Learned estimates of DFT results for known or invented materials.

[ML-DFT-r2SCAN] amorphous Hf61La21Ti18 oxide (remark: a learned potential made the glass): low-frequency dielectric constant = 22
[ML-DFT-r2SCAN] non-crystalline Zr0.56Si0.25La0.19O1.905 (remark: a learned potential made the glass): low-frequency dielectric constant = 18
[ML-DFT-r2SCAN] non-crystalline Hf0.86Si0.14O2 (remark: a learned potential made the glass): low-frequency dielectric constant = 16
[ML-DFT-r2SCAN] non-crystalline Si0.86Ti0.14O2 (remark: a learned potential made the glass): low-frequency dielectric constant = 4.5
[ML-DFT-r2SCAN] non-crystalline Al0.97Ge0.03O1.515 (remark: a learned potential made the glass): low-frequency dielectric constant = 9
[ML-DFT-r2SCAN] amorphous Hf42Na30Ti28 oxide (remark: a learned potential made the glass): low-frequency dielectric constant = 17
[ML-DFT-r2SCAN] non-crystalline Mg0.44Al0.21Y0.18La0.17O1.28 (remark: a learned potential made the glass): low-frequency dielectric constant = 15
[ML-DFT-r2SCAN] amorphous Sn63Al21Ga16 oxide (remark: a learned potential made the glass): low-frequency dielectric constant = 13